Properties predicted by machine learning for materials that may not exist (not first-principles results).

Task: estimate the ML model of a learned potential result for glassy As<sub>41</sub>Sb<sub>25</sub>Ge<sub>7</sub>Te<sub>17</sub>Se<sub>10</sub>.
Answer: mass density 5.35 g/cm³

Q: What does ML-r²SCAN with HSE06 band edges give for the ZrGa<sub>2</sub>/CdS(10-10) interface (remark: this method failed a lab check)?
A: The barrier height Φ<sub>Bn</sub> is 0.05 eV.

Task: estimate the ML-r²SCAN+rVV10 result for K(O<sub>2</sub>)F<sub>2</sub> (C2/m).
Answer: electron band mass 9.3 m0

Task: estimate the ML-DFT (r2SCAN) result for Y<sub>2</sub>Ni<sub>4</sub>ZnGe<sub>3</sub> (P-4m2).
Answer: rigidity modulus 46.5 GPa

Q: What does ML-DFT (r2SCAN) give for Mg<sub>2</sub>Zn<sub>4</sub>Ga<sub>3</sub> (P-1)?
A: The enthalpy of formation is -0.04 eV atom⁻¹.

Task: estimate the ML-r²SCAN+rVV10 result for the C2/c SrAl<sub>4</sub>O<sub>7</sub>(110)/P-3m1 Pd<sub>3</sub>P<sub>2</sub>S<sub>8</sub>(0001) interface (remark: this method failed a lab check).
Answer: separation work 0.31 J/m^2

Q: What does ML-r²SCAN+U give for TlVTeO<sub>6</sub> (Ima2)?
A: The bulk modulus B is 106 GPa.

Q: What does ML-DFT (r2SCAN) give for crystalline CdAlN<sub>2</sub>/a-HfO<sub>2</sub> (remark: a learned potential made the glass; this method failed a lab check)?
A: The EWF is 4.01 eV.

Task: estimate the ML-DFT (PBEsol) result for a Na<sub>4</sub>Y<sub>3</sub>ScCd<sub>4</sub>F<sub>24</sub>(012) slab (P2<sub>1</sub>2<sub>1</sub>2<sub>1</sub>).
Answer: specific surface energy 0.50 J/m^2

Task: estimate the ML-r²SCAN with hybrid band edges result for the a-Ta<sub>0.7</sub>Mg<sub>0.3</sub>O<sub>2.05</sub>/WSe<sub>2</sub> monolayer interface (remark: a learned potential made the glass; this method failed a lab check).
Answer: electron injection barrier 0.86 eV

Task: estimate the ML-DFT (r2SCAN) result for LaNbN<sub>2</sub> (Pnma).
Answer: rigidity modulus 108 GPa

Task: estimate the ML-r²SCAN+rVV10 result for Au(001) on Al-ended aluminium diboride-structured AlB<sub>2</sub>(0001) (remark: this method failed a lab check).
Answer: ideal work of separation (W<sub>sep</sub>) 2.77 J/m^2

Task: estimate the ML-r²SCAN+rVV10 result for Fm-3m Li3Sb(111) on Cmcm TiSi2(021), fit 3 (remark: this method failed a lab check).
Answer: separation work 1.09 J/m^2

Task: estimate the ML-DFT (r2SCAN) result for a Si<sub>3</sub>O(10-10) slab (P6<sub>3</sub>22).
Answer: specific surface energy 0.86 J/m^2

Q: What does ML-DFT (r2SCAN) give for a Ni<sub>5</sub>Pt<sub>6</sub>Ag<sub>4</sub>(0001) slab (P-3m1)?
A: The adsorption energy E<sub>ads</sub> of O at the r2SCAN level is 2.39 eV.

Q: What does ML-r²SCAN+rVV10 give for a BaSrGeO<sub>4</sub>(10-1) slab (P2<sub>1</sub>/m)?
A: The VBM depth below vacuum is 4.71 eV.

Task: estimate the ML-r²SCAN+rVV10 with HSE06 band edges result for Cl on the Te site (Cl<sub>Te</sub>) in GaTe (gallium monotelluride) (R3m) (under the most favorable growth conditions for the defect) (remark: further charges may be stable).
Answer: energy of defect formation with the Fermi level at the gap centre 1.27 eV

Task: estimate the ML-r²SCAN with HSE06's shift result for glassy 72.4Ta<sub>2</sub>O<sub>5</sub>–27.6TiO<sub>2</sub> (mol%) (remark: a learned potential made the glass; this method failed a lab check).
Answer: predicted Tauc-plot optical bandgap 4.47 eV

Q: What does ML-RPBE give for a Co<sub>3</sub>Pt<sub>4</sub>(112) slab (C2/m)?
A: The DFT-RPBE adsorption energy E<sub>ads</sub> of C is 2.30 eV.

Task: estimate the ML-DFT (r2SCAN) result for BiSbTe4 (Cm).
Answer: electron band mass 0.176 m0

Q: What does ML-r²SCAN and r²SCAN+rVV10 give for SrBi2Se4 (I4mm)?
A: The static dielectric constant κ is 71.

Q: What does ML-r²SCAN+rVV10 with HSE06 band edges give for Na(110) on wolframite-structured InTaO<sub>4</sub>(−111)?
A: The barrier height Φ<sub>Bn</sub> is 1.23 eV.

Q: What does ML-DFT (r2SCAN) give for Ag<sub>4</sub>Al (Pnma)?
A: The rigidity modulus is 28.6 GPa.

Task: estimate the ML-DFT (r2SCAN) result for La in dilute solid solution in W (wolfram) (Pm-3n).
Answer: dissolution energy from the elemental solute 5.23 eV